Calculated results with some random noise added

Q: What does approximate HSE06 give for a nearest-neighbor pair of interstitial carbon and phosphorus on the carbon site in 4H-SiC (P63mc)?
A: The stabilization energy of the pair in P_C(+1) + C_i(0) → P_C–C_i(+1) is -0.07 eV.

Q: What does approximate r2SCAN give for Ca_Al bound to a nearest-neighbour Al vacancy [-4] in θ-Al2O3 (remark: r2SCAN's barrier changed by +0.33 eV from the smaller supercell to the larger, so it may not be converged in the cell's size)?
A: The kinetic barrier to long-range diffusion (along [0 1 0]) is 2.74 eV.

Task: estimate the approximate HSE06 result for substitutional S on the O sublattice next to a F atom at an interstitial site in α-quartz SiO2 (P3221) (remark: S_O–F_i(+3) can rearrange into a lower defect; S_O–F_i(+3) may not be converged; the host may rearrange around S_O–F_i(+3)).
Answer: ε(+3/+1) − E_V 0.34 eV

Task: estimate the approximate HSE06 result for the Al_Hf-Ta_Hf pair in polar orthorhombic HfO2 (remark: some electrons of Al_Hf–Ta_Hf(-4) may be the host's own; Al_Hf–Ta_Hf(-4) may not be converged; some electrons of Ta_Hf(-3) may be the host's own).
Answer: binding energy (attraction positive) for Al_Hf(-1) + Ta_Hf(-3) → Al_Hf–Ta_Hf(-4) 0.46 eV

Q: What does approximate HSE06 give for the -4 state of the Mg_Y–V_Y complex in bixbyite Y2O3 (remark: The guest and the vacancy have formal charges of one sign, so they may repel, and be kept together only by the definition)?
A: The hopping barrier for long-range diffusion (in all three dimensions) is 2.7 eV.

Q: What does approximate HSE06 give for a complex of calcium on the zirconium site and niobium at a zirconium site in baddeleyite (ZrO2) (remark: the host may rearrange around Ca_Zr(0))?
A: The binding energy in the neutral charge state is 2.62 eV.

Q: What does approximate HSE06 give for Zn substituting for Ga with the Mg_Ga substitutional defect as its nearest neighbour in β-Ga2O3 (C2/m) (remark: the host may rearrange around Mg_Ga–Zn_Ga(+1))?
A: The binding energy when E_F lies at the host's own trapped hole's level is 0.03 eV.

Q: What does approximate HSE06 give for a single Ga vacancy as a nearest neighbour of substitutional Zn on the Ga site in hexagonal GaN (remark: Zn_Ga–v_Ga(0) can rearrange into a lower defect; the host may rearrange around Zn_Ga–v_Ga(0); Zn_Ga–v_Ga can rearrange into a lower defect)?
A: The binding energy in the neutral charge state is 1.37 eV.

Q: What does approximate HSE06 give for a vacancy on the N sublattice with a single B atom replacing Al as its nearest neighbour in wurtzite AlN (remark: B_Al–v_N can rearrange into a lower defect)?
A: The binding energy (positive if they attract) (B_Al(0) + v_N(+3) → B_Al–v_N(+3)) is 2 eV.